Q: What does ML-r2SCAN+rVV10 give for SiO2–P2O5–HfO2 glass (81.5 mol% SiO2, 8.7 mol% P2O5, 9.8 mol% HfO2) (remark: a learned potential made the glass)?
A: The elastic modulus is 65 GPa.

Task: estimate the ML-r2SCAN+rVV10 with HSE06 band edges result for the fcc Co(100)/CaZrO3(010) contact (remark: this method failed a lab check).
Answer: ΦBn 2.1 eV

Task: estimate the ML-r2SCAN+D3 result for Sb50Te15Se35 glass (at.%) (remark: a learned potential made the glass).
Answer: formation energy per atom (ΔEf) -0.1 eV atom⁻¹

Q: What does ML-r2SCAN give for Ga2ScN3 in No. 36?
A: The r2SCAN electronic dielectric constant is 5.9.

Q: What does ML-r2SCAN+rVV10 with HSE06 band edges give for Pt(111) on top of spinel-structured MgGa2O4(001)?
A: The ΦBn is 2.4 eV.

Q: What does ML-r2SCAN give for Sn3MgPb2 in No. 8?
A: The bulk modulus B0 is 41 GPa.

Q: What does ML-r2SCAN+rVV10 with HSE06 band edges give for Pb(111) on top of monoclinic tungsten trioxide-structured WO3(010)?
A: The ΦBn is 0.1 eV.

Q: What does ML-HSE06 give for the (01-1) surface of Nb2Se9 in P-1 (from the bulk band edges)?
A: The ionization potential (IP) is 5.3 eV.